Task: estimate the ML-r2SCAN result for the crystalline MoWC<sub>2</sub>/ZrO<sub>2</sub> interface (remark: a learned potential made the glass).
Answer: rigid work of separation 1.5 J/m2

Task: estimate the ML-r2SCAN result for the Y<sub>3</sub>Cd/ZrO<sub>2</sub> interface (remark: a learned potential made the glass).
Answer: rigid work of separation 4.4 J/m2

Task: estimate the ML-r2SCAN result for crystalline HfTl on amorphous Al2O3 (remark: a learned potential made the glass).
Answer: rigid work of separation 2.0 J/m2

Q: What does ML-r2SCAN give for the crystalline WZr/ZrO<sub>2</sub> interface (remark: a learned potential made the glass)?
A: The rigid work of separation is 4.1 J/m2.

Q: What does ML-r2SCAN give for the crystalline Ni<sub>3</sub>Pt/SiO<sub>2</sub> interface (remark: a learned potential made the glass)?
A: The rigid work of separation is 0.6 J/m2.

Q: What does ML-r2SCAN give for the crystalline OsYC<sub>2</sub>/HfSiO<sub>4</sub> interface, interfacial oxygen 2 nm⁻² (remark: a learned potential made the glass)?
A: The rigid work of separation is 2.1 J/m2.

Q: What does ML-r2SCAN give for crystalline NbPd on amorphous ZrO2 (remark: a learned potential made the glass)?
A: The rigid work of separation is 3.1 J/m2.

Q: What does ML-r2SCAN give for the Be<sub>3</sub>Co/ZrO<sub>2</sub> interface (remark: a learned potential made the glass)?
A: The rigid work of separation is 3.4 J/m2.

Task: estimate the ML-r2SCAN result for crystalline CuRh on amorphous ZrO2 (remark: a learned potential made the glass).
Answer: rigid work of separation 1.3 J/m2

Q: What does ML-r2SCAN give for largely disordered W3Cd on amorphous HfO2 (remark: a learned potential made the glass)?
A: The rigid work of separation is 2.3 J/m2.

Q: What does ML-r2SCAN give for AuZr on amorphous ZrO2 (remark: a learned potential made the glass)?
A: The rigid work of separation is 3.4 J/m2.

Q: What does ML-r2SCAN give for crystalline Cr3Cu on amorphous Al2O3 with 2 O/nm² between them (remark: a learned potential made the glass)?
A: The rigid work of separation is 2.2 J/m2.